Calculated results with some random noise added

alpha-Al2O3 [R-3c], O monovacancy in the first coordination shell of a vacancy left by a missing O atom by approximate HSE06 => location of ε(0/-1) above the valence band edge 7 eV
4H-SiC [P63mc], Sc at a site normally held by Si as a nearest neighbour of an interstitial O atom by approximate HSE06 => binding energy with pair and constituents neutral 1.69 eV